Learned estimates of DFT results (not first-principles results):

Task: estimate the ML-r2SCAN meta-GGA result for Zn2SiO4 (space group P4122) (remark: without LO-TO splitting).
Answer: top zone-centre optical mode 810 1/cm

Q: What does ML-r2SCAN meta-GGA give for Sr3Ge2B6O16 (space group P-1) (remark: without LO-TO splitting)?
A: The top zone-centre optical mode is 1380 1/cm.

Q: What does ML-r2SCAN meta-GGA give for La2ErInO6 (space group P1) (remark: without LO-TO splitting)?
A: The top zone-centre optical mode is 596 1/cm.

Task: estimate the ML-r2SCAN+U+rVV10 result for Rb8Be8Br21F3 (space group P63/mmc) (remark: without LO-TO splitting).
Answer: top zone-centre optical mode 839 1/cm

Q: What does ML-r2SCAN meta-GGA give for rhombohedral Sc$_3$Hf$_5$As$_8$ (space group R-3m) (remark: without LO-TO splitting)?
A: The top zone-centre optical mode is 270 1/cm.

Task: estimate the ML-HSE06 hybrid DFT result for SrCa2(AsO4)2 (space group R-3) (remark: without LO-TO splitting).
Answer: top zone-centre optical mode 876 1/cm

Task: estimate the ML-r2SCAN+U result for orthorhombic YVO$_3$ (space group Pnma) (remark: without LO-TO splitting).
Answer: top zone-centre optical mode 668 1/cm

Q: What does ML-r2SCAN meta-GGA give for orthorhombic Mn$_2$TeSe$_2$ (space group Immm) (remark: without LO-TO splitting)?
A: The top zone-centre optical mode is 216 1/cm.

Task: estimate the ML-HSE06 hybrid DFT result for Zn2HfO4 (space group P4122) (remark: without LO-TO splitting).
Answer: top zone-centre optical mode 708 1/cm

Task: estimate the ML-r2SCAN+rVV10 result for trigonal ordered CsLaTe$_{1.5}$S$_{0.5}$ (space group P3m1) (remark: without LO-TO splitting).
Answer: top zone-centre optical mode 211 1/cm

Q: What does ML-r2SCAN meta-GGA give for Rb2Zr(ClO3)6 (space group R-3) (remark: without LO-TO splitting)?
A: The top zone-centre optical mode is 1102 1/cm.

Q: What does ML-r2SCAN meta-GGA give for monoclinic MgAlSiN$_3$ (space group Cc) (remark: without LO-TO splitting)?
A: The top zone-centre optical mode is 921 1/cm.

Q: What does ML-r2SCAN meta-GGA give for tetragonal AcLaAl$_2$Ni (space group P4/mmm) (remark: without LO-TO splitting)?
A: The top zone-centre optical mode is 306 1/cm.

Task: estimate the ML-HSE06 hybrid DFT result for triclinic Zr$_2$ON$_2$ (space group P1) (remark: without LO-TO splitting).
Answer: top zone-centre optical mode 776 1/cm

Q: What does ML-r2SCAN meta-GGA give for PdSc2O4 (space group Fd-3m) (remark: without LO-TO splitting)?
A: The top zone-centre optical mode is 631 1/cm.

Task: estimate the ML-r2SCAN meta-GGA result for La2ScTaO7 (space group Imma) (remark: without LO-TO splitting).
Answer: top zone-centre optical mode 810 1/cm

Task: estimate the ML-r2SCAN0 result for monoclinic lithium tetrafluoroaurate (space group C2/c) (remark: without LO-TO splitting).
Answer: top zone-centre optical mode 625 1/cm

Q: What does ML-r2SCAN+rVV10 give for monoclinic Y$_4$GeS$_4$ (space group C2/m) (remark: without LO-TO splitting)?
A: The top zone-centre optical mode is 295 1/cm.

Q: What does ML-HSE06 hybrid DFT give for Si2B2O7 (space group P21/c) (remark: without LO-TO splitting)?
A: The top zone-centre optical mode is 1351 1/cm.

Q: What does ML-r2SCAN meta-GGA give for GdYScSbO7 (space group Imma) (remark: without LO-TO splitting)?
A: The top zone-centre optical mode is 778 1/cm.

Q: What does ML-HSEsol give for BeSnAs2 (space group I-42d) (remark: without LO-TO splitting)?
A: The top zone-centre optical mode is 547 1/cm.

Task: estimate the ML-r2SCAN meta-GGA result for CsBeY3O6 (space group Pna21) (remark: without LO-TO splitting).
Answer: top zone-centre optical mode 846 1/cm

Task: estimate the ML-r2SCAN+rVV10 result for orthorhombic Ag$_2$FeSnTe$_4$ (space group Pmn2$_1$) (remark: without LO-TO splitting).
Answer: top zone-centre optical mode 201 1/cm

Q: What does ML-r2SCAN meta-GGA give for orthorhombic AgBi$_2$InS$_5$ (space group Cmc2$_1$) (remark: without LO-TO splitting)?
A: The top zone-centre optical mode is 328 1/cm.